Q: What does ML-r²SCAN+rVV10 give for amorphous Ta57Al23Si20 oxide (remark: a learned potential made the glass)?
A: The per-atom formation energy is -3.03 eV atom⁻¹.

Task: estimate the ML-r²SCAN+rVV10 result for amorphous Bi54C19N27 (ρ = 2.590 g/cm³) (remark: a learned potential made the glass).
Answer: per-atom formation energy 0.12 eV atom⁻¹

Q: What does ML-r²SCAN+rVV10 give for amorphous (TiO2)0.565(HfO2)0.348(Al2O3)0.087 (remark: a learned potential made the glass)?
A: The per-atom formation energy is -3.43 eV atom⁻¹.

Task: estimate the ML-r²SCAN+rVV10 result for amorphous Ti55Zr40Cu5 oxide (remark: a learned potential made the glass).
Answer: per-atom formation energy -3.39 eV atom⁻¹

Task: estimate the ML-r2SCAN result for amorphous Ni60Nb29W11 (remark: a learned potential made the glass).
Answer: per-atom formation energy -0.02 eV atom⁻¹

Task: estimate the ML-r²SCAN+rVV10 result for amorphous (GeO2)0.98(HfO2)0.02 (remark: a learned potential made the glass).
Answer: per-atom formation energy -1.74 eV atom⁻¹

Q: What does ML-r²SCAN+rVV10 give for amorphous La63Si29Ge8 oxide (remark: a learned potential made the glass)?
A: The per-atom formation energy is -3.43 eV atom⁻¹.

Q: What does ML-r²SCAN+rVV10 give for amorphous Si40S60 (at.%) (remark: a learned potential made the glass)?
A: The per-atom formation energy is -0.52 eV atom⁻¹.

Task: estimate the ML-r2SCAN result for amorphous B89Zr6W5 (remark: a learned potential made the glass).
Answer: per-atom formation energy -0.05 eV atom⁻¹

Q: What does ML-r²SCAN+rVV10 give for amorphous (TeO2)0.789(Nb2O5)0.081(WO3)0.13 (remark: a learned potential made the glass)?
A: The per-atom formation energy is -1.53 eV atom⁻¹.

Task: estimate the ML-r2SCAN result for amorphous Fe66Nb10B24 (remark: a learned potential made the glass).
Answer: per-atom formation energy 0.00 eV atom⁻¹

Task: estimate the ML-r²SCAN+rVV10 result for amorphous (HfO2)0.824(P2O5)0.07(TiO2)0.107 (remark: a learned potential made the glass).
Answer: per-atom formation energy -3.50 eV atom⁻¹

Task: estimate the ML-r²SCAN+rVV10 result for amorphous Ge35Sb19Te30Se16 (remark: a learned potential made the glass).
Answer: per-atom formation energy 0.02 eV atom⁻¹

Task: estimate the ML-r²SCAN+rVV10 result for amorphous Ge38As9Sb5Te48 (remark: a learned potential made the glass).
Answer: per-atom formation energy 0.07 eV atom⁻¹

Task: estimate the ML-r²SCAN+rVV10 result for amorphous Si77Ni23 oxide (remark: a learned potential made the glass).
Answer: per-atom formation energy -2.79 eV atom⁻¹

Q: What does ML-r²SCAN+rVV10 give for amorphous P75H25 (at.%, ρ = 1.766 g/cm³) (remark: a learned potential made the glass)?
A: The per-atom formation energy is 0.14 eV atom⁻¹.

Task: estimate the ML-r²SCAN+rVV10 result for amorphous (GeO2)0.703(SiO2)0.216(Y2O3)0.081 (remark: a learned potential made the glass).
Answer: per-atom formation energy -2.25 eV atom⁻¹

Task: estimate the ML-r²SCAN+rVV10 result for amorphous Ta59Ba41 oxide (remark: a learned potential made the glass).
Answer: per-atom formation energy -3.21 eV atom⁻¹

Task: estimate the ML-r²SCAN+rVV10 result for amorphous (SiO2)0.675(Ta2O5)0.325 (remark: a learned potential made the glass).
Answer: per-atom formation energy -2.98 eV atom⁻¹

Task: estimate the ML-r2SCAN result for amorphous Ti77Y17Zr6 (remark: a learned potential made the glass).
Answer: per-atom formation energy 0.18 eV atom⁻¹

Task: estimate the ML-r²SCAN+rVV10 result for amorphous In11P61S28 (remark: a learned potential made the glass).
Answer: per-atom formation energy -0.15 eV atom⁻¹

Q: What does ML-r²SCAN+rVV10 give for amorphous B77Ca11Si7Al5 oxide (remark: a learned potential made the glass)?
A: The per-atom formation energy is -2.71 eV atom⁻¹.

Q: What does ML-r²SCAN+rVV10 give for amorphous (Y2O3)0.343(GeO2)0.448(HfO2)0.154(Ta2O5)0.056 (remark: a learned potential made the glass)?
A: The per-atom formation energy is -3.10 eV atom⁻¹.

Q: What does ML-r²SCAN+rVV10 give for amorphous (TiO2)0.91(GeO2)0.09 (remark: a learned potential made the glass)?
A: The per-atom formation energy is -3.15 eV atom⁻¹.